Machine-learning estimates, not calculations

## θ-Al2O3, nearest-neighbour pair of one K atom in place of a host Al atom and N on the O sublattice
ML-estimated HSE06 results
binding energy (positive if they attract) (Fermi level at the valence band's top): 3.04 eV

## monoclinic HfO2, Al substituting for Hf with the N interstitial as its nearest neighbour
ML-HSE06 results
binding energy of the complex formed via Al_Hf(-1) + N_i(+2) → Al_Hf–N_i(+1): 1.98 eV